Surrogate-model predictions

surrogate r2SCAN+rVV10 run on rhombohedral BaNiF6(10-10)/c-BN(100) stack finished: work of separation W_sep = 2.6 J/m²
surrogate r2SCAN+rVV10 run on W(110) on OsB2(210) (ruthenium diboride structure) (remark: this method has passed no lab check, and failed one on pairs that react) finished: work of separation W_sep = 4.7 J/m²
surrogate r2SCAN+rVV10 run on Li(110)/Si-terminated RuSi(111) (caesium chloride type) stack (remark: this method has passed no lab check, and failed one on pairs that react) finished: work of separation W_sep = 2.5 J/m²
surrogate r2SCAN+rVV10 run on I4/m Ti5Se4(110) on P-3m1 ZrTe2(0001) finished: work of separation W_sep = 0.5 J/m²
surrogate r2SCAN+rVV10 run on P-421c Pd4Se(100) on Fm-3m LaH2(110) finished: work of separation W_sep = 3.1 J/m²
surrogate r2SCAN+rVV10 run on K(110)/MgWO4(010) (wolframite type) stack (remark: this method failed a lab check: a work of adhesion's change between two substrates) finished: work of separation W_sep = 0.6 J/m²
surrogate r2SCAN+rVV10 run on Pm-3m PrB6(111) on Fd-3m Mg2GeO4(111) (remark: this method failed a lab check: work of separation) finished: work of separation W_sep = 2 J/m²
surrogate r2SCAN+rVV10 run on cubic ZrC(100)/C15 MgCu2(110) stack finished: work of separation W_sep = 2.7 J/m²
surrogate r2SCAN+rVV10 run on orthorhombic MoO3(100)/TiO2(112) (I4_1/amd) stack finished: work of separation W_sep = 0.6 J/m²
surrogate r2SCAN+rVV10 run on Bi(0001)/Ti-terminated Ti5Si3(10−11) (Mn5Si3 type) stack (remark: this method has passed no lab check, and failed one on pairs that react) finished: work of separation W_sep = 1.7 J/m²
surrogate r2SCAN+rVV10 run on cubic FeCo(110)/cubic GaAs(110) stack (remark: this method failed a lab check: work of separation) finished: work of separation W_sep = 2.4 J/m²
surrogate r2SCAN+rVV10 run on cubic Sr3SnO(110)/fcc Cu(110) stack finished: work of separation W_sep = 1.4 J/m²
surrogate r2SCAN+rVV10 run on cubic CdS(100)/loellingite FeAs2(101) stack finished: work of separation W_sep = 1.2 J/m²
surrogate r2SCAN+rVV10 run on orthorhombic SrRuO3(010)/B2 TbMg(100) stack finished: work of separation W_sep = 5.8 J/m²
surrogate r2SCAN+rVV10 run on cubic ScSe(100)/half-Heusler LiZnP(110) stack (remark: this method failed a lab check: work of separation) finished: work of separation W_sep = 0.9 J/m²
surrogate r2SCAN+rVV10 run on P4/mmm TiAlN2(110) [rock salt (100)] on I-4 ZnIn2Se4(100) (remark: this method failed a lab check: work of separation) finished: work of separation W_sep = 0.9 J/m²
surrogate r2SCAN+rVV10 run on R-3m Y2C(10-14) on Ama2 Sr2SnS4(100) (remark: this method failed a lab check: work of separation) finished: work of separation W_sep = 2.4 J/m²
surrogate r2SCAN+rVV10 run on orthorhombic TiGe2(010)/loellingite FeAs2(101) stack (remark: this method failed a lab check: work of separation) finished: work of separation W_sep = 2.2 J/m²
surrogate r2SCAN+rVV10 run on cubic CuCl(110)/orthorhombic MgSiN2(010) stack finished: work of separation W_sep = 1.1 J/m²
surrogate r2SCAN+rVV10 run on orthorhombic YCuS2(100)/hexagonal InN(11-20) stack finished: work of separation W_sep = 1 J/m²
surrogate r2SCAN+rVV10 run on tetragonal SrNb4O6(001)/cubic CoCr2O4(100) stack (remark: this method failed a lab check: work of separation) finished: work of separation W_sep = 2.5 J/m²
surrogate r2SCAN+rVV10 run on tetragonal Hf2Si(001)/tetragonal ZnF2(100) stack (remark: this method failed a lab check: work of separation) finished: work of separation W_sep = 2.7 J/m²
surrogate r2SCAN+rVV10 run on tetragonal BaNb4O6(001)/tetragonal AlInAs2(001) [zincblende (100)] stack (remark: this method failed a lab check: work of separation) finished: work of separation W_sep = 1.2 J/m²
surrogate r2SCAN+rVV10 run on orthorhombic YCuS2(101)/orthorhombic SrCaGe(001) stack finished: work of separation W_sep = 1.1 J/m²